Formula; Symmetry; System; Functional; Remark; (-1/0) charge transition level above the VBM [eV]
barium tetragermanate-type BaSi₄O₉; P321; Al substituting for Si; ML-r²SCAN with HSE06 band edges; further charges may be stable; 1.6
CaGeO3; I41/a; N on O's site; ML-r²SCAN with HSE06 band edges; further charges may be stable; 2.3
NiSeS; P2₁3; Cu substituting for Se; ML-DD-RSH-CAM; further charges may be stable; 0.8
HgZn₃Te₄; P4̄3m; Zn monovacancy; ML-DD-RSH-CAM; further charges may be stable; 0.3
HfSnO₄; Cmmm; Ga substituting for Hf; ML-r²SCAN with HSE06 band edges; further charges may be stable; 0.9
gallium sesquitelluride; Cc; Te monovacancy; ML-r²SCAN with HSE06 band edges; further charges may be stable; 1.0
boron monosulfide; R3̄m; Se substituting for S; ML-r²SCAN+rVV10 with HSE06 band edges; further charges may be stable; 2.8
Ca₂Ge₇O₁₆; P4̄b2; Al substituting for Ge; ML-HSE06; further charges may be stable; 1.1
Sr₂Y₂Se₅; Pnma; Y monovacancy; ML-r²SCAN+rVV10 with HSE06 band edges; further charges may be stable; 0.6
B₃SbP₂; Pm3̄m; Hf substituting for B; ML-r²SCAN+rVV10 with HSE06 band edges; further charges may be stable; 1.2
Ba₆In₂O₉; I4/m; As substituting for In; ML-HSE06; further charges may be stable; 3.4
dilithium cuprate; Immm; F substituting for O; ML-HSE06; further charges may be stable; 2.7
Hg₃TeS₂; C2; P substituting for S; ML-r²SCAN+rVV10 with HSE06 band edges; further charges may be stable; 0.4
CaBi₂O₄; C2/c; C substituting for Bi; ML-r²SCAN with HSE06 band edges; further charges may be stable; 2.3
LiTaO3; R3c; Mn on Ta's site; ML-HSE06; further charges may be stable; 1.1
SrSn3Bi4Sb4O24; P-1; Co on Sb's site; ML-r²SCAN with HSE06 band edges; further charges may be stable; 0.8
Cu2CdSiSe2S2; C2; F on S's site; ML-HSE06; further charges may be stable; 1.8
hafnium(IV) silicate; I4₁/a; Mn substituting for Hf; ML-HSE06; further charges may be stable; 1.2
tin(II) oxide carbodiimide; Pccn; In substituting for Sn; ML-HSE06; further charges may be stable; 0.4
SrZnPF; P4/nmm; Ag substituting for Zn; ML-HSE06; further charges may be stable; 0.1
Sr₂ZnRhO₅; Cmc2₁; N substituting for O; ML-r²SCAN with HSE06 band edges; further charges may be stable; 1.5
SrCaP₂; P6̄2m; Pa substituting for P; ML-HSE06; further charges may be stable; 0.9
silicon(IV) selenide; Ibam; Sb substituting for Se; ML-DD-RSH-CAM; further charges may be stable; 2.2
CaO2; Pa-3; Ca vacancy; ML-r²SCAN with HSE06 band edges; further charges may be stable; 1.4